Estimates, from a fitted model

For each compound: ML-estimated heat conductivity [W/m·K]; ML-estimated Debye temperature [kelvin]; ML-estimated melting point [kelvin]; ML-estimated indentation hardness [GPa]
Zn2O (Pn-3m) = 9 261 1100 2.75
Li4Te0.25Se0.75O5 = 2.3 554 1100 3.39
Te0.9S0.1 (P3221) = 1.4 150 650 0.87
KLi$_9$O$_5$ = 5.6 750 1400 3.65
ZnBiAu = 21 141 740 1.66
YbZn3FeO6 = 5.1 410 1800 7.3
Ba$_2$GeTe$_4$ = 0.70 143 1300 1.49
Mg$_2$Ge$_{0.62}$Si$_{0.38}$ = 3.9 507 1300 5.3
Ti$_6$FeN$_2$ = 17 551 2200 11.7
Ca$_3$Dy$_4$TiO$_{11}$ = 1.6 454 2200 8.1
Gd$_{2.93}$Pb$_{0.07}$Fe$_5$O$_{12}$ = 4.2 489 1900 10.6
Y1.98Ni0.02O3 = 10 493 2700 8.9
ScI$_3$ = 1.2 134 1000 1.03
Li$_9$P$_4$H$_6$BrO$_{16}$ = 1.8 478 930 2.16
LaNdSe$_3$ = 1.1 234 1800 2.35
Ti$_2$Mo$_{0.75}$Fe$_{2.25}$ (Im$\bar{3}$m, #229) = 20 452 1700 9.3
InSiS$_3$ = 1.6 248 1100 2.56
MgSiLi$_2$Yb$_{0.01}$Lu$_{0.01}$O$_{0.03}$ = 2.7 538 1200 3.33
MgCl = 28 336 910 1.11
Li$_3$Al$_3$SiS$_8$ = 2.3 379 1300 3.21
H$_3$C$_3$N$_4$Cu$_3$ = 2.3 250 530 2.24
InGeSe3 = 1.5 188 1000 1.71
NaGaGe3O8 = 2.9 413 1400 6.9
GdY = 9 196 1500 0.62
SnTeS = 1.6 175 910 1.09
Al5Sm3Se12 = 1.1 251 1400 3.18
Pr$_2$Nb$_2$Br$_2$O$_7$ = 1.7 337 1700 4.66
Y$_{0.6}$In$_{0.4}$ = 1.8 217 1600 2.35
Zn$_{0.84}$Be$_{0.04}$Mg$_{0.12}$S$_{0.8}$Se$_{0.2}$ = 3.4 328 1600 2.42
CaH4SCl6 = 1.0 210 400 0.79
CeOSbS2 = 0.9 256 1400 2.63
GeAs4Se6S2 = 0.9 179 620 0.82